Estimates for ideal, clean interfaces

We ran estimated r²SCAN+rVV10 on the polar orthorhombic hafnia-type HfO2(110)–Tl(0001) interface (remark: this method failed a lab check: a work of adhesion's change between two substrates) and found that its work of separation is 0.77 J/m^2.